A fitted model's guesses for materials that may not exist (not first-principles results):

When the sodium iridium oxide Na3IrO3 [P-1] is calculated with ML-r2SCAN+U, the phonon zero-point energy EZP is 53.8 meV per atom.